Calculated results with some random noise added

1. monoclinic HfO2, extra F atom between lattice sites with the Al-on-Hf substitution as its nearest neighbour: approximate HSE06 (remark: Al_Hf–F_i can rearrange into a lower defect; F_i can rearrange into a lower defect) binding energy (positive if they attract) (Fermi level at mid-gap) 0.05 eV
2. α-Al2O3, nearest-neighbour configuration of one La atom in place of a host Al atom and an extra H atom between lattice sites: approximate HSE06 (remark: the host may rearrange around La_Al–H_i(+3)) complex binding energy with E_F at the valence band's top -0.45 eV
3. β-Ga2O3, Al atom occupying a Ga site next to Mg in place of one Ga atom: approximate HSE06 fixed-charge binding energy for Al_Ga(0) + Mg_Ga(0) → Al_Ga–Mg_Ga(0) 0.01 eV
4. bixbyite Y2O3, fluorine in place of one oxygen atom next to a vacancy on the oxygen site: approximate HSE06 binding energy (positive if they attract) (F_O(0) + v_O(0) → F_O–v_O(0)) 0.32 eV
5. monoclinic ZrO2 in P21/c, Nb on the Zr sublattice and a single F atom replacing O on neighbouring sites: approximate HSE06 stabilization energy of the pair in F_O(+1) + Nb_Zr(-1) → F_O–Nb_Zr(0) 0.43 eV
6. cubic BN, first-neighbour pair formed by S on the N sublattice and one Be atom in place of a host B atom: approximate HSE06 fixed-charge binding energy for Be_B(-1) + S_N(+1) → Be_B–S_N(0) 0.79 eV
7. silicon, nearest-neighbour configuration of an extra Co atom between lattice sites and the C-on-Si substitution: approximate HSE06 binding energy with the Fermi level at the valence band's top -0.34 eV
8. 2H-WSe2, vacancy of Se next to a vacancy of W: approximate HSE06 binding energy, neutral complex from neutral partners 2.32 eV